Predictions of a model fitted to DFT for possibly hypothetical materials (not calculations)

β-(In₀.₁₂₅Ga₀.₈₇₅)₂O₃/β-Al₁.₂₅In₀.₂₅Ga₀.₅O₃ interface, strained to β-Sc₁.₅Ga₀.₅O₃ (−201) by an ML model of a dielectric-dependent hybrid+SOC (remark: this method failed a lab check) => electron barrier from the first layer into the second 0.87 eV
AgNbO3/K0.5Ag0.5Ta0.5Nb0.5O3 on LSAT(001) by an ML model of a dielectric-dependent hybrid+SOC (remark: this method failed a lab check) => electron barrier from the first layer into the second 0.30 eV
Sr₀.₅Ca₀.₅SnO₃/La₀.₅Bi₀.₅In₀.₅Y₀.₅O₃ interface, strained to Ba₀.₅Ca₀.₅ZrO₃ (001) by an ML model of a dielectric-dependent hybrid+SOC (remark: this method failed a lab check) => electron barrier from the first layer into the second 1.38 eV
KTa₀.₂₅Sb₀.₇₅O₃/CaHfO₃ interface, strained to YInO₃ (001) by an ML model of a dielectric-dependent hybrid+SOC (remark: this method failed a lab check) => electron barrier from the first layer into the second 3.91 eV